Output of a DFT surrogate for real and hypothetical materials:

crystal  symmetry  functional  result
cobalt aluminide (110)/aluminum fluoride (11−20) (rhombohedral trifluoride structure) interface  -  ML-r2SCAN+rVV10 with HSE06 band edges  Schottky barrier Φ$_{n}$ 2.3 eV
rhombohedral Sc$_{13}$Ge$_{3}$Te$_{4}$As$_{4}$  R-3m, no. 166  ML-r²SCAN  heat of formation -1.3 eV atom⁻¹